1. YMg5Zn4Pd4Au4 (space group P4/mbm), (110) surface: ML-r2SCAN ΔE_F* (r2SCAN) -2.17 eV
2. (110)-oriented Ti₂WC₃ surface (space group No. 71): ML-r2SCAN ΔE_N* (r2SCAN) 0.03 eV
3. KRh2O4 (space group Pmmn), (010) surface: ML-RPBE oxygen adsorption energy calculated with the RPBE functional 3.19 eV
4. (110)-oriented Ge₂OF₂ surface (space group No. 12): ML-RPBE sulfur adsorption energy calculated with the RPBE functional 0.88 eV
5. (001)-oriented Mg₂HfAs₃ surface (space group No. 123): ML-RPBE hydrogen adsorption energy calculated with the RPBE functional 0.11 eV
6. (202̄1)-oriented Mg₁₅Cr surface (space group No. 187): ML-RPBE OH adsorption energy using the revised PBE functional of Hammer, Hansen and Nørskov -1.45 eV
7. (001)-oriented HgNi₅Si₃ surface (space group No. 63): an ML model of the study of adsorption in HSE06 (starting from r²SCAN's structures) H adsorption energy (HSE06) -0.32 eV
8. (0001)-oriented Ca₃Y₂Cr₃Bi₂ surface (space group No. 166): ML-r2SCAN energy of adsorption of OH (r²SCAN meta-GGA) -2.35 eV
9. YCo2B2 (space group I4/mmm), (101) surface: an ML model of the study of adsorption in HSE06+D4 (starting from r²SCAN's structures) energy of adsorption of CO from the D4-corrected HSE06 hybrid functional -2.65 eV
10. (101)-oriented CoPdSi₄ surface (space group No. 123): ML-r2SCAN ΔE_O* (r2SCAN) -0.22 eV
11. AlTi7N8 (space group Fm-3m), (110) surface: an ML model of the study of adsorption in HSE06 (starting from r²SCAN's structures) adsorption energy E_ads of CO calculated with the HSE06 hybrid functional -1.47 eV
12. (101̄0)-oriented NiAuIn₂ surface (space group No. 164): ML-RPBE nitrogen adsorption energy calculated with the RPBE functional 1.58 eV